Approximate values from a learned model for possibly hypothetical materials (not simulated directly).

ML-r2SCAN meta-GGA gives MgGa3 (Pm-3m) a shear modulus of 15.3 GPa. ML-r2SCAN meta-GGA predicts that Sc31ReO48 (R3) has an estimated band gap of 0.96 eV. ML-r²SCAN with HSE06 band edges predicts that TaSn2 on Si(001), with segregated La (remark: this method failed a lab check) has an electron barrier of 0.36 eV. ML-HSE06 hybrid DFT predicts that F_{S} in ZnS (P3m1) (remark: further charges may be stable) has a transition level above valence band (+1/0) of 2.80 eV. ML-r2SCAN meta-GGA gives the Ra4IrO6 (0001) surface (R-3c) (from the bulk band edges) an ionization potential of 1.88 eV. ML-r2SCAN meta-GGA gives Hf2Rh2Au (Cmc21) a plasma frequency of 3.09 eV. ML-r²SCAN+D3 predicts that germanium-silicon-selenium glass (13 at.% Ge, 41 at.% Si and 46 at.% Se) (remark: a learned potential made the glass) has a formation energy of -0.21 eV/atom. ML-r²SCAN+U gives Sn3Hf5O12 (C2/c) an estimated band gap of 0.73 eV. ML-r²SCAN+rVV10 predicts that the Pb2Pr2O7 pyrochlore (100) surface (remark: 4f levels left out) has an ionization potential of 4.83 eV. ML-r2SCAN meta-GGA predicts that ZnIn10O16 (P21/c) has an estimated band gap of 1.47 eV. ML-r2SCAN meta-GGA predicts that the Ta2O (100) surface (Pbcm) has a surface energy of 1.79 J/m². ML-r²SCAN with HSE06's shift gives germanium-tellurium-sulfur glass (10 at.% Ge, 9 at.% Te and 81 at.% S) (remark: a learned potential made the glass; this method failed a lab check) an estimated Tauc gap of 1.82 eV.